Estimates for ideal, clean interfaces

[ML-estimated r2SCAN+rVV10] WTe2(001) [Pmn21]/Co2MnSn(111) [Fm-3m]: work of separation (WoS) = 1.57 J/m^2